ML-r²SCAN+rVV10 with HSE06 band edges predicts that P-421c Pd4S(001) on R3m MoS2(0001) (remark: this method failed a lab check) has an electron barrier of 0.65 eV. ML-r²SCAN+rVV10 with HSE06 band edges predicts that TaN(10-11) [P-62m] deposited on RbH(100) (remark: this method failed a lab check) has an electron barrier of 0.66 eV. ML-r²SCAN+rVV10 with HSE06 band edges gives hexagonal NbN(10-10) deposited on Ba2ZnSb2(110) (remark: this method failed a lab check) an electron barrier of 0.68 eV. ML-r²SCAN+rVV10 with HSE06 band edges predicts that hexagonal Co(10-11) deposited on BiCuS2(001) (remark: this method failed a lab check) has an electron barrier of 0.06 eV. ML-r²SCAN+rVV10 with HSE06 band edges gives P63/mcm Zr5Al3C(10-10) on P4/mbm KAlF4(001) (remark: this method failed a lab check) an electron barrier of 3.52 eV. ML-r²SCAN+rVV10 with HSE06 band edges predicts that NiGe(101) deposited on MgO(100), coincidence cell 2 (remark: this method failed a lab check) has an electron barrier of 3.59 eV. ML-r²SCAN+rVV10 with HSE06 band edges predicts that Ac(111) deposited on GaF3(10-14) (remark: this method failed a lab check) has an electron barrier of 0.54 eV. ML-r²SCAN+rVV10 with HSE06 band edges gives BaPd(111) deposited on SrS(100), coincidence cell 2 (remark: this method failed a lab check) an electron barrier of 0.51 eV.